# Neural-network predictions for possibly hypothetical materials

At the ML-r2SCAN level, Rb2NiH5 [P4/mmm] shows a μ_0M_s of 0.002 T.
According to ML-r2SCAN, CoCr$_{6}$Ge$_{2}$S$_{14}$ [P1, #1] has a μ_0M_s of 0.185 T.
At the ML-r2SCAN level, LiNi3Sn2 [P-3m1] shows a μ_0M_s of 0.027 T.
At the ML-r2SCAN+U level, Pa6Cr2Se9F7 [Pmmn] shows a μ_0M_s of 0.227 T.